Surrogate-model predictions

h-BN, C_N–Sn_B pair by ML-estimated HSE06 (remark: shallow levels aren't counted) => transition level (0/2−) above E_v 4.88 eV
θ-Al2O3 (C2/m), Ca_Al–Si_O pair by ML-estimated HSE06 (remark: shallow levels aren't counted) => triple acceptor level (2−/3−) above E_v 5.5 eV
tetragonal rutile SnO2, V_O–Ni_i pair by ML-predicted HSE06 (remark: shallow levels aren't counted) => donor level (+/0) above E_v 2.68 eV
diamond cubic Si, Au_Si–Zn_Si pair by ML-estimated HSE06 (remark: shallow levels aren't counted) => donor level (+/0) above E_v 0.14 eV
wurtzite BeO (P63mc), Se on O's site next to a vacancy of Be by surrogate HSE06 (remark: shallow levels aren't counted) => acceptor level (0/−) above E_v 3.1 eV
zincblende GaSb, N_Sb–Cu_i pair by ML-HSE06 (remark: shallow levels aren't counted) => acceptor level (0/−) above E_v 0.65 eV
Si2N2O (Cmc21), interstitial Cu next to interstitial Ni by ML-estimated HSE06 (remark: shallow levels aren't counted) => transition level (+/−) above E_v 4.5 eV
zircon-type HfSiO4, Ba_Si–Sc_Si pair by ML-estimated HSE06 (remark: shallow levels aren't counted) => double donor level (2+/+) above E_v 0.4 eV